Output of a DFT surrogate for real and hypothetical materials

compound & symmetry & case & functional & remark & result \\
\hline
La3Si/Al2O3 interface & - & - & ML-r²SCAN & a learned potential made the glass & unrelaxed work of separation 3.04 J/m² \\
CuAl3P2Se2 & No. 115 & (114) face, from the bulk band edges & ML-r²SCAN & - & ionization energy 5.21 eV \\
Mg4(NO3)(OH)5F2 & No. 1 & - & ML-r2SCAN+rVV10 & - & bulk modulus 42.6 GPa \\
LiNi3Ag2Sb3S9 & No. 19 & - & ML-HSE & - & estimated band gap 1.75 eV \\
amorphous Fe73Sr16B11 oxide & - & - & ML-r²SCAN & a learned potential made the glass & static dielectric constant 12.8 \\
CuIn2AsSe2 & No. 119 & absolute temperature 300 K & ML-r2SCAN+rVV10 & - & isotopically pure lattice thermal conductivity 7.2 W/(m K) \\
GdBiTe3 & No. 11 & - & ML-r²SCAN & - & electronic permittivity by r2SCAN 11.9 \\
a-Zn-Zr-Y-O (cation ratio Zn:Zr:Y = 47:39:14) & - & - & ML-r2SCAN+rVV10 & a learned potential made the glass & formation energy -2.89 eV/atom \\
Li6BaO4 & No. 137 & - & ML-r2SCAN, quasi-harmonic to first order & - & mean linear thermal expansion at 300 K by r2SCAN 19.0 10⁻⁶/K \\
Cu3Au(111) [Pm-3m] grown on Cu3NbS4(110) [P-43m] & - & - & ML-r2SCAN+rVV10 & this method failed a lab check & work of separation 1.19 J/m² \\
GaSb/Hg0.125Cd0.875S0.6875Se0.3125 heterojunction on a (001) InP substrate & - & - & ML-HSE06 with spin–orbit coupling & this method failed a lab check & hole barrier from the first layer into the second 1.79 eV \\
amorphous Ga9As5Si4S69Se13 & - & - & ML-r2SCAN+D3 & a learned potential made the glass & estimated gap without tail states 1.79 eV \\
Cu(110) [Fm-3m] on a BaCu2Se2(100) [Pnma] substrate, coincidence cell 2 & - & - & ML-r2SCAN+rVV10 with HSE06 band edges & this method failed a lab check & electron barrier 0.95 eV \\
Re(0001) [P6_3/mmc] on a BiVO4(11-1) [C2/c] substrate & - & - & ML-r2SCAN+rVV10 with HSE06 band edges & this method failed a lab check & electron barrier 0.50 eV \\
C20H16O2 & No. 6 & - & ML-r2SCAN+rVV10 & - & mean electron effective mass 4.3 m_e \\
GaTeSe2 & Pm & - & ML-r2SCAN+rVV10 & - & estimated band gap 0.40 eV \\
Sr5SeO4 & No. 139 & - & ML-r²SCAN & - & shear modulus 47.1 GPa \\
a-Al27.7La14.9O44.2N13.2 & - & - & ML-r²SCAN & a learned potential made the glass & static dielectric constant 15.7 \\
HgCd2BeTe4 & No. 26 & - & ML-G0W0 with spin-orbit coupling & - & estimated band gap 1.56 eV \\
SrSe2O6 & No. 63 & V_Sr & ML-r2SCAN with HSE06 band edges & further charges may be stable & transition level above valence band (0/-1) 1.20 eV \\
NpGa2 & No. 191 & (11-20) face & ML-r²SCAN & - & surface energy 1.32 J/m2 \\
FrRh4Ge4 & No. 87 & - & ML-r²SCAN & - & estimated band gap 0.00 eV \\
Ru(11-20)–monolayer MoS2 interface & - & - & ML-r2SCAN+rVV10 with HSE06 band edges & this method failed a lab check & electron barrier 0.95 eV \\
CsNbO2F2 & Pc & - & ML-GGA-PBEsol & - & bulk modulus 46.2 GPa \\